- hexagonal YSiIn in P$\bar{6}$2m: ML-r²SCAN lattice vibrational free energy at 1000 K -413 meV/atom
- CaYZn2In2Ag10 in Immm: ML-r²SCAN Young's modulus E 60 GPa
- cubic CSbTe in P2$_{1}$3: ML-r²SCAN largest longitudinal piezoelectric charge coefficient 1.2 pC/N
- orthorhombic Ta$_{4}$PtC$_{2}$ in Cmcm: ML-r²SCAN imaginary dielectric function ε$_{2}$ (interband only) at 2 eV 21.9
- monoclinic K$_{4}$LaO$_{7}$ in P2$_{1}$: ML-HSE06 RI 1.601
- SrSc3Bi4 in P2/c: ML-r2SCAN+rVV10 lowest free-carrier plasma energy 2.27 eV
- orthorhombic LiMn$_{4}$Pt$_{3}$ in Pmmm: ML-r²SCAN volume magnetization μ$_{0M}$ 0.001 T
- Zr2H3AgN4 in C2/c: ML-r2SCAN+rVV10 K/G 2.61
- trigonal Y$_{3}$TiAs$_{4}$ in P3m1: ML-r²SCAN R at the reflectance dip 37.1 %
- monoclinic C$_{10}$H$_{24}$F$_{2}$GeP$_{2}$ in C2/c: ML-r2SCAN+rVV10 shifted to the HSE06 gap estimated absorption onset relative to the band gap 0.068 eV
- mäkinenite (nickel monoselenide): ML-r²SCAN rms Fermi velocity ⟨v_F²⟩^(1/2) 3.52 ×10⁵ m/s
- orthorhombic BaYPtIr in Amm2: ML-r²SCAN reflectivity (550 nm) 49.3 %
- BaAgYTe3 in Cmcm, at 300 K: ML-r2SCAN+rVV10 median group velocity of heat-carrying phonons 1.57 km s⁻¹
- Y2PtMg6Ge4 in R-3m: ML-r²SCAN longitudinal sound velocity 5.20 km s⁻¹
- orthorhombic La$_{4}$Mg$_{3}$Ir$_{5}$Au$_{6}$ in Pnma: ML-r²SCAN estimated band-gap energy (incl. SOC) 0.00 eV
- monoclinic K$_{2}$Sn(CO$_{3}$)(PO$_{4}$) in P2$_{1}$/m: ML-r2SCAN+U shifted to the HSE06 gap maximum theoretical PV efficiency for a 0.5-micrometer-thick absorber (direct absorption only) 0.2 %